Throughout this document, values are a machine-learned model's estimates of what the named functional would produce, not calculations or measurements. Some random noise has been added.

Applied to the Na(110)/LaAlO3(10-10) (rhombohedral perovskite structure) interface with Zr at an areal density of 9.3 nm^-2 (remark: not checked against measurements), estimated r2SCAN gives the impurity-modified work of separation as 1.08 J/m2.
Applied to a substitutional S atom at the interface of SiGe(110) with an overlayer of TiSi (FeB type) (remark: an idealized interface), estimated r2SCAN gives the segregation energy per dopant atom as -3.12 eV.
Applied to one Hf atom in an interstitial position in the interfacial region of VGe2/Si(001) (remark: an idealized interface), estimated r2SCAN gives the energy of segregation (dopant at the optimal interface site minus dopant in the semiconductor) as -2.7 eV.
Note that the estimated r2SCAN+rVV10 separation energy per unit area (after relaxation, impurity kept on the side that minimizes the energy) for Cu(111) on WSi2(001) (molybdenum disilicide structure) with a sheet density of 1.2e15 C atoms per cm² trapped beneath the film (remark: this method has passed no lab check, and failed one on pairs that react) is 1.55 J/m².
The relaxed work of separation (cost per unit area of detaching the film, with the impurity on the more favourable face) that estimated r2SCAN assigns to the Ag(111)/Ni2B(112) (CuAl2 structure) boundary decorated with Cl at a dose of 2.8e14 cm^-2 (remark: not checked against measurements) is 0.91 J/m².
Going by estimated r2SCAN, the interfacial dopant segregation energy for the ZrAs/Si(111) interface with the Mo_i defect (remark: an idealized interface) should be -0.91 eV.
The short answer is that the estimated HSE06 binding energy (separated minus paired, all defects neutral) for P at a site normally held by Al and one Mn atom in place of a host La atom in adjacent positions in the rhombohedral LaAlO3 lattice is 1.7 eV.
We report the estimated HSE06 defect-pair binding energy for a complex of a single H interstitial and Au at a site normally held by W at nearest-neighbour separation in bulk 2H-WS2 (remark: all defects neutral) as 1.6 eV.
For the LaRh3 (relaxed from COD 1539391)/Si(111) interface with a single vanadium interstitial (remark: an idealized interface), the bulk-to-interface segregation energy at the estimated r2SCAN level of theory is -2.56 eV.
Q: What is the estimated r2SCAN work of separation (relaxed separated slabs minus the joined interface, per unit area, with the impurity on its preferred side) for Cu(111) in contact with molybdenum disilicide-type WSi2(001) across an interface containing 3.6 Cl atoms per square nanometre (remark: not checked against measurements)? A: 0.7 J/m2.
Within the estimated r2SCAN approximation, the segregation energy (dopant energy at the best interface site minus that inside the semiconductor) for Zn at an interstitial site where EuSi2 meets SiGe(001) (remark: an idealized interface) takes the value about -2.5 eV.
For Ru at a site normally held by W directly beside Si on the Se sublattice in WSe2 (P63/mmc), estimated HSE06 gives the neutral binding energy (referenced to the two isolated neutral defects, positive if pairing is favoured) as 0.73 eV.
When Nb at an interstitial site at the plane of contact between ZrSi2 and Ge(111) (remark: an idealized interface) is treated with estimated r2SCAN, the segregation energy (best interface site versus semiconductor bulk, negative values favour pile-up) is about -2.7 eV.
As for a vacancy with four Zn on neighbouring lattice sites in Si after capturing S at an interstitial site, the neutral-interstitial binding energy with estimated HSE06 comes out at 5.06 eV.
The estimated HSE06 data give the binding energy (neutral pair relative to its separate neutral parts, positive if bound) for a pair of adjacent defects in anatase TiO2 comprising Te on the O sublattice and interstitial Cr as 0.28 eV.
For Ru(0001) on SrF2(111) (fluorite structure) with S at a coverage of 0.56 ML between them (remark: not checked against measurements), we find the estimated r2SCAN relaxed work of separation (impurity left on the energetically preferred surface) to be about 0.1 J/m2.
What does estimated HSE06 give for the binding energy of In2O3 containing the Ga_In substitutional defect and Si substituting for O as nearest neighbours (remark: all defects neutral)? 1.1 eV.
We report the estimated HSE06 sequential binding energy (energy with which the preformed neutral cluster holds one further neutral interstitial) for the Ta_i defect held at the vacancy-dopant cluster SnV in silicon as 2.6 eV.
